Predictions of a model fitted to DFT for possibly hypothetical materials (not calculations).

KNbO₃/BaSnₓGe₁₋ₓO₃ (x = 0.5) heterojunction, pseudomorphic on K₀.₅Ag₀.₅TaO₃(001) by an ML model of a dielectric-dependent hybrid with spin–orbit coupling (remark: this method failed a lab check) → electron barrier from the first layer into the second -1.03 eV
β-(AlₓIn₁₋ₓ)₂O₃ (x = 0.75)/β-Al₁.₂₅In₀.₂₅Ga₀.₅O₃ heterojunction, pseudomorphic on β-Al₀.₂₅Ga₁.₇₅O₃(001) by an ML model of a dielectric-dependent hybrid with spin–orbit coupling (remark: this method failed a lab check) → electron barrier from the first layer into the second -0.14 eV
BaTiO₃/LaScO₃ heterojunction, pseudomorphic on Sr₀.₅Pb₀.₅HfO₃(001) by an ML model of a dielectric-dependent hybrid with spin–orbit coupling (remark: this method failed a lab check) → electron barrier from the first layer into the second 2.71 eV
LaGa0.75Sc0.25O3/NaTa0.25Sb0.75O3 on CaHfO3(001) by an ML model of a dielectric-dependent hybrid with spin–orbit coupling (remark: this method failed a lab check) → electron barrier from the first layer into the second -3.15 eV
NaSbO3/AgSbO3 on GdScO3(001) by an ML model of a dielectric-dependent hybrid with spin–orbit coupling (remark: this method failed a lab check) → electron barrier from the first layer into the second -0.74 eV
CaSnₓGe₁₋ₓO₃ (x = 0.5)/NaSbO₃ heterojunction, pseudomorphic on SrHf₀.₂₅Ti₀.₇₅O₃(001) by an ML model of a dielectric-dependent hybrid with spin–orbit coupling (remark: this method failed a lab check) → electron barrier from the first layer into the second -1.60 eV
Ca0.5Pb0.5Zr0.5Hf0.5O3/KTaO3 on Sr0.5Ca0.5SnO3(001) by an ML model of a dielectric-dependent hybrid with spin–orbit coupling (remark: this method failed a lab check) → electron barrier from the first layer into the second -1.78 eV
β-Ga₂O₃/β-Al₁.₂₅In₀.₅Ga₀.₂₅O₃ heterojunction, pseudomorphic on β-AlGaO₃(010) by an ML model of a dielectric-dependent hybrid with spin–orbit coupling (remark: this method failed a lab check) → electron barrier from the first layer into the second 0.33 eV
NaTaₓNb₁₋ₓO₃ (x = 0.75)/SrZrO₃ heterojunction, pseudomorphic on SrTiO₃(001) by an ML model of a dielectric-dependent hybrid with spin–orbit coupling (remark: this method failed a lab check) → electron barrier from the first layer into the second 1.68 eV
YInO3/KTa0.75Nb0.25O3 on Ba0.5Pb0.5TiO3(001) by an ML model of a dielectric-dependent hybrid with spin–orbit coupling (remark: this method failed a lab check) → electron barrier from the first layer into the second -1.58 eV
β-(AlₓGa₁₋ₓ)₂O₃ (x = 0.625)/β-(InₓGa₁₋ₓ)₂O₃ (x = 0.125) heterojunction, pseudomorphic on β-Al₁.₂₅In₀.₂₅Ga₀.₅O₃(010) by an ML model of a dielectric-dependent hybrid with spin–orbit coupling (remark: this method failed a lab check) → electron barrier from the first layer into the second -1.60 eV
SrZrₓTi₁₋ₓO₃ (x = 0.5)/Ba₀.₅Sr₀.₅Zr₀.₂₅Hf₀.₇₅O₃ heterojunction, pseudomorphic on AcScO₃(001) by an ML model of a dielectric-dependent hybrid with spin–orbit coupling (remark: this method failed a lab check) → electron barrier from the first layer into the second 1.02 eV
β-(InₓGa₁₋ₓ)₂O₃ (x = 0.25)/β-(AlₓGa₁₋ₓ)₂O₃ (x = 0.25) heterojunction, pseudomorphic on β-AlGaO₃(2̄01) by an ML model of a dielectric-dependent hybrid with spin–orbit coupling (remark: this method failed a lab check) → electron barrier from the first layer into the second 0.65 eV
β-In0.25Ga1.75O3/β-Al1.25Ga0.75O3 on β-Al0.75In0.5Ga0.75O3(−201) by an ML model of a dielectric-dependent hybrid with spin–orbit coupling (remark: this method failed a lab check) → electron barrier from the first layer into the second 0.95 eV
β-Al1.5In0.25Ga0.25O3/β-Al0.75In0.25GaO3 on β-Al0.5In0.5GaO3(−201) by an ML model of a dielectric-dependent hybrid with spin–orbit coupling (remark: this method failed a lab check) → electron barrier from the first layer into the second -0.45 eV
YₓBi₁₋ₓInO₃ (x = 0.5)/SrHfO₃ heterojunction, pseudomorphic on LSAT(001) by an ML model of a dielectric-dependent hybrid with spin–orbit coupling (remark: this method failed a lab check) → electron barrier from the first layer into the second 0.80 eV
β-(AlₓGa₁₋ₓ)₂O₃ (x = 0.25)/β-AlInₓGa₁₋ₓO₃ (x = 0.5) heterojunction, pseudomorphic on β-Al₀.₂₅Ga₁.₇₅O₃(010) by an ML model of a dielectric-dependent hybrid with spin–orbit coupling (remark: this method failed a lab check) → electron barrier from the first layer into the second -0.49 eV
β-AlₓIn₁₋ₓGaO₃ (x = 0.5)/β-(InₓGa₁₋ₓ)₂O₃ (x = 0.25) heterojunction, pseudomorphic on β-Ga₂O₃(2̄01) by an ML model of a dielectric-dependent hybrid with spin–orbit coupling (remark: this method failed a lab check) → electron barrier from the first layer into the second -0.27 eV
SrHfO3/BaSnO3 on Ba0.5Ca0.5Zr0.5Hf0.5O3(001) by an ML model of a dielectric-dependent hybrid with spin–orbit coupling (remark: this method failed a lab check) → electron barrier from the first layer into the second -3.34 eV
β-In0.25Ga1.75O3/β-Al1.25In0.25Ga0.5O3 on β-Ga2O3(010) by an ML model of a dielectric-dependent hybrid with spin–orbit coupling (remark: this method failed a lab check) → electron barrier from the first layer into the second 0.98 eV
NaₓAg₁₋ₓNbO₃ (x = 0.5)/KTaO₃ heterojunction, pseudomorphic on BaZrO₃(001) by an ML model of a dielectric-dependent hybrid with spin–orbit coupling (remark: this method failed a lab check) → electron barrier from the first layer into the second 0.47 eV
β-(InₓGa₁₋ₓ)₂O₃ (x = 0.25)/β-(YₓGa₁₋ₓ)₂O₃ (x = 0.125) heterojunction, pseudomorphic on β-Ga₂O₃(010) by an ML model of a dielectric-dependent hybrid with spin–orbit coupling (remark: this method failed a lab check) → electron barrier from the first layer into the second 0.74 eV
SrHfₓTi₁₋ₓO₃ (x = 0.5)/NaSbO₃ heterojunction, pseudomorphic on SrTiO₃(001) by an ML model of a dielectric-dependent hybrid with spin–orbit coupling (remark: this method failed a lab check) → electron barrier from the first layer into the second -2.20 eV
β-Al1.25Ga0.75O3/β-Ga2O3 on β-Al0.25Ga1.75O3(001) by an ML model of a dielectric-dependent hybrid with spin–orbit coupling (remark: this method failed a lab check) → electron barrier from the first layer into the second -1.14 eV
β-Ga2O3/β-Al1.5In0.5O3 on β-Al1.5In0.25Ga0.25O3(001) by an ML model of a dielectric-dependent hybrid with spin–orbit coupling (remark: this method failed a lab check) → electron barrier from the first layer into the second 0.78 eV
KₓNa₁₋ₓNbO₃ (x = 0.5)/PbTiO₃ heterojunction, pseudomorphic on LaInO₃(001) by an ML model of a dielectric-dependent hybrid with spin–orbit coupling (remark: this method failed a lab check) → electron barrier from the first layer into the second 0.30 eV
β-(AlₓGa₁₋ₓ)₂O₃ (x = 0.375)/β-(AlₓGa₁₋ₓ)₂O₃ (x = 0.625) heterojunction, pseudomorphic on β-Al₁.₂₅In₀.₂₅Ga₀.₅O₃(2̄01) by an ML model of a dielectric-dependent hybrid with spin–orbit coupling (remark: this method failed a lab check) → electron barrier from the first layer into the second 0.46 eV
BaHf0.75Ti0.25O3/BaSnO3 on SrHfO3(001) by an ML model of a dielectric-dependent hybrid with spin–orbit coupling (remark: this method failed a lab check) → electron barrier from the first layer into the second -1.59 eV
PbSnO₃/BaHfₓSn₁₋ₓO₃ (x = 0.25) heterojunction, pseudomorphic on PbZr₀.₅Hf₀.₅O₃(001) by an ML model of a dielectric-dependent hybrid with spin–orbit coupling (remark: this method failed a lab check) → electron barrier from the first layer into the second 0.58 eV
SrₓPb₁₋ₓSnO₃ (x = 0.5)/CaSnO₃ heterojunction, pseudomorphic on NdScO₃(001) by an ML model of a dielectric-dependent hybrid with spin–orbit coupling (remark: this method failed a lab check) → electron barrier from the first layer into the second 0.14 eV
β-AlIn0.25Ga0.75O3/β-Al1.5In0.25Ga0.25O3 on β-Al1.5In0.5O3(−201) by an ML model of a dielectric-dependent hybrid with spin–orbit coupling (remark: this method failed a lab check) → electron barrier from the first layer into the second 0.37 eV
PbTiO₃/Sr₀.₅Ca₀.₅Sn₀.₅Ti₀.₅O₃ heterojunction, pseudomorphic on BaZr₀.₅Ti₀.₅O₃(001) by an ML model of a dielectric-dependent hybrid with spin–orbit coupling (remark: this method failed a lab check) → electron barrier from the first layer into the second 1.07 eV